Fe-Pt compound Fe₇Pt₆ (space group R3̄m), (011̄5)-oriented surface by ML-DFT (r2SCAN) → electron work function 4.55 eV